Machine-learning estimates, not calculations

[estimated r2SCAN+rVV10] rhombohedral gallium oxide (0001)/rhombohedral Y6WO12 (10-11): interfacial work of separation = 2.3 J/m2
[estimated r2SCAN+rVV10] tetragonal CuAu (101)/tetragonal tungsten disilicide (001): interfacial work of separation = 2.88 J/m2